# Surrogate-model predictions for materials that may not exist (not calculations)

Calculations on a Zn_{Sn} center in monoclinic Cu2MnSnTe2S2 [C2] with ML-r2SCAN with HSE06 band edges (remark: further charges may be stable) yield a (+/0) CTL above the VBM of 0.07 eV.